crystal & symmetry & case & theory & surface energy [J/m²] \\
\hline
LiCaAl$_3$N$_4$ (lithium calcium aluminum nitride) & #88 & (213) surface & ML-r²SCAN+rVV10 & 2.00 \\
KBa$_7$Cu$_2$Sb$_3$O$_6$ (101) & #73 & - & ML-r²SCAN & 0.53 \\
Hf-Zr-Zn-Pt compound Hf$_3$Zr$_3$Zn$_2$Pt & #107 & (103) surface & ML-r²SCAN & 1.86 \\
SrP$_2$ (strontium phosphide) & #63 & (130) surface & ML-r²SCAN & 0.54 \\
Zr$_4$Fe$_{10}$Si$_4$Ag (110) & #127 & - & ML-r²SCAN & 2.08 \\
Ba2CuRuO6 & P4/mmm & (103) surface & ML-GGA-PBEsol & 0.74 \\
RuNbO$_4$ (ruthenium niobium oxide) & #109 & (110) surface & ML-r²SCAN & 1.36 \\
La2OsO5 & I4/m & (211) surface & ML-r²SCAN & 0.90 \\
Tl3Ce2USe6 & C2/m & (10-1) surface & ML-r²SCAN+rVV10 & 0.49 \\
Sc7ZrAg4Ga4 & P-43m & (110) surface & ML-r²SCAN & 1.39 \\
ZnP$_2$ (zinc phosphide) & #15 & (110) surface & ML-r²SCAN+rVV10 & 0.90 \\
Ta-Cu-Mg compound Ta$_2$CuMg$_3$ & #194 & (11$\bar{2}$1) surface & ML-r²SCAN & 1.64 \\